These calculated values have been blurred a little, so none is exact.

The entry for ScPtSb (110) with a B4C (010) overlayer records the approximate r²SCAN+rVV10 with HSE06 band edges conduction offset (film less substrate) as about 1.42 eV.
Next is Zn2SnO4 (101) [spinel (111)] with a Mg2SiO4 (101) overlayer, where approximate r²SCAN+rVV10 with HSE06 band edges puts the conduction offset (film less substrate) at 3.0 eV.
What does approximate r²SCAN+rVV10 with HSE06 band edges give for the conduction offset (film less substrate) of rhombohedral BaTiO3 (11-20) with a Ca3SiO (100) overlayer? 0.49 eV.
Next is Zr3GeO8 (101) with a CdZnTe2 (100) [zincblende (110)] overlayer, where approximate r²SCAN+rVV10 with HSE06 band edges puts the conduction offset (film less substrate) at -1.26 eV.
Next is InSb (100) with a PbCl2 (100) overlayer, where approximate r²SCAN+rVV10 with HSE06 band edges puts the conduction offset (film less substrate) at 2.1 eV.
Approximate r²SCAN+rVV10 with HSE06 band edges conduction offset (film less substrate) for AuI (001) with an InGaZnO4 (11-20) overlayer: -0.52 eV.
Evaluating the conduction offset (film less substrate) for tetragonal BaTiO3 (100) with a Ba2ZrO4 (001) overlayer with approximate r²SCAN+rVV10 with HSE06 band edges gives about 1.29 eV.
Applied to P-3m1 Ge2As2Te5(0001) on Cmcm TlI(010), approximate r²SCAN+rVV10 with HSE06 band edges gives the conduction offset (film less substrate) as about -0.46 eV.
If approximate r²SCAN+rVV10 with HSE06 band edges is used for Ag3PO4 (100) with an OsAs2 (101) overlayer, the resulting conduction offset (film less substrate) is 0.7 eV.
Note on Fm-3m BaO(100) on P41212 SiO2(001): conduction offset (film less substrate) with approximate r²SCAN+rVV10 with HSE06 band edges is about -1.19 eV.
The predicted conduction offset (film less substrate) for Cu3TaS4 (110) with a BiFeO3 (11-20) overlayer, using approximate r²SCAN+rVV10 with HSE06 band edges, is about -1.1 eV.
The approximate r²SCAN+rVV10 with HSE06 band edges value of the conduction offset (film less substrate) for R-3m NaHoS2(0001) on P63/mmc TlInS2(0001) (remark: 4f levels left out) is about 1.5 eV.
Within the approximate r²SCAN+rVV10 with HSE06 band edges approximation, the conduction offset (film less substrate) for CaO (100) with a BaTe (100) overlayer takes the value about -1.73 eV.
Approximate r²SCAN+rVV10 with HSE06 band edges puts the conduction offset (film less substrate) for Ca2Si (100) with an AgI (100) overlayer at about -0.05 eV.
